Machine-learning estimates (not calculations).

[an ML model of an optimally tuned hybrid with spin-orbit coupling] monoclinic CdHg₂STe₂ in Cc, monoclinic: estimated bandgap energy = 0.5 eV
[ML-HSE06] triclinic O₁₄PbTeWZr₃ in P1̄, triclinic: estimated bandgap energy = 3.3 eV
[ML-HSE06] Pr3OsO7 in Amm2 (remark: 4f levels left out): estimated bandgap energy = 2.4 eV
[ML-HSE06] trigonal Ba₂CeO₁₆P₄Sn in P3̄, trigonal: estimated bandgap energy = 3.1 eV
[ML-HSE06] orthorhombic C₇H₃NO₄Zn in Pna2₁, orthorhombic: estimated bandgap energy = 4.6 eV
[ML-HSE06] tetragonal cobalt tantalum niobium oxide CoTaNbO₆ in P4₂nm, tetragonal: estimated bandgap energy = 3.5 eV
[ML-GW (G0W0 from r2SCAN)] rhombohedral lithium thallium fluoride Li₃TlF₆ in R3, rhombohedral: estimated bandgap energy = 7.3 eV
[ML-HSE06] tetragonal cesium thallium selenide CsTlSe₂ in I4/mcm, tetragonal: estimated bandgap energy = 1.9 eV
[ML-DD-RSH-CAM with spin-orbit coupling] orthorhombic calcium tantalum nitride Ca₂TaN₃ in Cmce, orthorhombic: estimated bandgap energy = 3.7 eV
[ML-HSE06] orthorhombic Mg₃PSb in Cmme, orthorhombic: estimated bandgap energy = 1.4 eV
[ML-HSE06] orthorhombic GeSe₄Sn₃ in Pmn2₁, orthorhombic: estimated bandgap energy = 0.7 eV
[ML-HSE06] trigonal Ca₈IrLi₈Pt₇Sn₈ in P3m1, trigonal: estimated bandgap energy = 0.0 eV
[ML-HSE06] orthorhombic strontium orthogermanate in Pbam, orthorhombic: estimated bandgap energy = 3.8 eV
[ML-HSE06] tetragonal Ba₂CuMnO₃S in P4/nmm, tetragonal: estimated bandgap energy = 0.7 eV
[ML-HSE06] rhombohedral thallium cerium yttrium selenide Tl₃CeY₃Se₈ in R3̄m, rhombohedral: estimated bandgap energy = 1.2 eV
[ML-HSE06] rhombohedral strontium cadmium platinum oxide SrCdPt₂O₆ in R3̄, rhombohedral: estimated bandgap energy = 3.5 eV